crystal	symmetry	functional	static ε_r
SnKIO6	P312, trigonal	ML-r²SCAN	6.6
CaSO4	P21/c	ML-r²SCAN	8.9
Li2HgSnSe4	I-42m	ML-r²SCAN and r²SCAN+rVV10	11.0
Rb2KCsTe2	Pmc21, orthorhombic	ML-r²SCAN and r²SCAN+rVV10	7.2
La2TiRuO6	P21/c	ML-r²SCAN	32.6
Ga7TlO12	P-1, triclinic	ML-r²SCAN	12.7
MgY2S4	Fd-3m, cubic	ML-r²SCAN	11.8
PbCaS2	Cmmm, orthorhombic	ML-r²SCAN	58.8
Rb3Sc2Ga3Ag4S11	Fdd2	ML-r²SCAN	10.2
zinc metavanadate	P42/mnm, tetragonal	ML-HSE06	93
Hf3SeS5	P31m, trigonal	ML-r²SCAN+rVV10	27.1
PbC5ONH5Cl2	C2/c	ML-r²SCAN and r²SCAN+rVV10	8.3